Values estimated by a neural network for materials that may not exist (not simulated directly).

ML-r²SCAN run on Bi3TcO7 [P2_1] finished: shear modulus G = 41.4 GPa